These notes report only estimates from a machine-learned model of what the named methods would give, not calculations or measurements. Some random noise has been added.

The table lists the surrogate r2SCAN interface segregation energy (referenced to the dopant inside the semiconductor, negative if the best interface site attracts it) for one W atom in an interstitial position in the interfacial region of RuZn<sub>3</sub>/Si(100) (remark: an idealized interface) as -2.5 eV.
The surrogate r2SCAN data give the interfacial segregation energy for interstitial Fe at the interface between V<sub>3</sub>Pd and Si(110) (remark: an idealized interface) as -2.05 eV.
If surrogate r2SCAN is used for one C atom in an interstitial position at the interface between IrSn and Ge(100) (remark: an idealized interface), the resulting segregation energy is -2.17 eV.
The surrogate r2SCAN result for the segregation energy per atom (most stable interface position minus a position inside the semiconductor) of one Al atom in an interstitial position in the interfacial region of BaGe/Si(100) (remark: an idealized interface) is -1.7 eV.
Surrogate r2SCAN best-site segregation energy for interstitial Na at the interface of VSi<sub>2</sub> on Si(110) (remark: an idealized interface): about -1.95 eV.
For a system consisting of interstitial Ag at the interface between amorphous Al<sub>2</sub>Si<sub>2</sub>O<sub>7</sub> and Ge(100) (remark: an idealized interface; a learned potential made the glass), the surrogate r2SCAN dopant segregation energy (positive if the dopant prefers the semiconductor interior to every interface site) is -2.06 eV.
In surrogate r2SCAN, the best-site segregation energy (interface minus semiconductor interior) associated with an interface between amorphous Lu<sub>0.8</sub>Ti<sub>0.2</sub>O<sub>1.6</sub> and Si(100) containing S on a host lattice site (remark: an idealized interface; a learned potential made the glass) is -1.86 eV.
Result for a single Ti interstitial at the Si(111) face beneath a layer of Ru (remark: an idealized interface), surrogate r2SCAN level, segregation energy: -2.7 eV.
With the surrogate r2SCAN functional, the energy of segregation (dopant at the optimal interface site minus dopant in the semiconductor) for a single Mg atom replacing Si at the plane of contact between Pd and Si(110) (remark: an idealized interface) works out to about -3.0 eV.
For the bulk-to-interface transfer energy (dopant energy at the best interface site minus that in the semiconductor) of the N interstitial where ScGe (CrB type) meets SiGe(110) (remark: an idealized interface), surrogate r2SCAN yields about -2.1 eV.
